Surrogate-model predictions

With ML-predicted r²SCAN, we obtain for the iodine–vacancy pair moving on the oxygen sublattice in zircon-type HfSiO$_4$ (q = +1) a migration barrier of 4.21 eV.

Calculations on interstitial ruthenium diffusion in orthorhombic Si$_2$N$_2$O (q = +3) with ML-r²SCAN yield a migration barrier of 0.95 eV.

Calculations on interstitial arsenic diffusion in wurtzite ZnO (q = -1) with surrogate r²SCAN yield a migration barrier of 0.98 eV.

Calculations on the tellurium-chlorine pair (Te$_{\mathrm{Ge}}$–Cl$_{\mathrm{Ge}}$) in diamond-cubic Ge with ML-estimated HSE (remark: shallow levels aren't counted) yield a transition level below conduction band (0/-1) of 0 eV.

With ML-estimated r²SCAN, we obtain for the zirconium–vacancy pair moving on the gold sublattice in fcc Au a migration barrier of 1.01 eV.

Calculations on Hf on Y's site next to interstitial Fe in cubic Y2O3 (Ia-3) with ML-predicted HSE yield a binding energy (positive if they attract) (Hf_Y(+1) + Fe_i(+1) → Hf_Y–Fe_i(+2)) of -0.16 eV.

With estimated HSE, we obtain for F on O's site next to Te on O's site in wurtzite BeO (P63mc) a binding energy (positive if they attract) (Fermi level at mid-gap) of 0.51 eV.

With ML-estimated HSE, we obtain for the sulfur-palladium pair (S$_{\mathrm{Ge}}$–Pd$_{\mathrm{Si}}$) in zinc-blende SiGe (alloy in an ordered configuration) (remark: shallow levels aren't counted) a transition level above valence band (0/-1) of 1.05 eV.

Calculations on the manganese-magnesium pair (Mn$_{\mathrm{Hf}}$–Mg$_{\mathrm{Zr}}$) in Hf1 O4 Zr1 (Pc) (alloy in an ordered configuration) with estimated HSE yield a binding energy (positive if they attract) (Mg_Zr(+1) + Mn_Hf(+1) → Mg_Zr–Mn_Hf(+2)) of 0.51 eV.

Calculations on interstitial bismuth diffusion in rutile GeO$_2$ (q = +5) with surrogate HSE yield a migration barrier of 2.12 eV.

Calculations on the nickel-molybdenum pair (Ni$_{\mathrm{i}}$–Mo$_{\mathrm{W}}$) in 2H-WSe$_2$ with ML-estimated HSE yield a binding energy (positive if they attract) (Mo_W(0) + Ni_i(+1) → Mo_W–Ni_i(+1)) of -0.08 eV.

With estimated HSE, we obtain for C on O's site next to Li on Mg's site in MgO (Fm-3m) (remark: shallow levels aren't counted) a transition level below conduction band (+1/0) of 3.64 eV.

Calculations on the phosphorus-fluorine pair (P$_{\mathrm{O}}$–F$_{\mathrm{O}}$) in quartz (SiO$_2$) (P3$_2$21) with ML-HSE yield a binding energy (positive if they attract) (F_O(+1) + P_O(-1) → F_O–P_O(0)) of 3.04 eV.

Calculations on the scandium-fluorine pair (Sc$_{\mathrm{Si}}$–F$_{\mathrm{Si}}$) in 4H-SiC with surrogate HSE (remark: shallow levels aren't counted) yield a transition level above valence band (-1/-2) of 2.56 eV.

Calculations on the nitrogen-chromium pair (N$_{\mathrm{i}}$–Cr$_{\mathrm{i}}$) in m-HfO$_2$ with ML-predicted HSE (remark: shallow levels aren't counted) yield a transition level above valence band (+7/+6) of 0.27 eV.

With ML-HSE, we obtain for interstitial beryllium diffusion in zinc-blende ZnTe (q = +2) a migration barrier of 0.56 eV.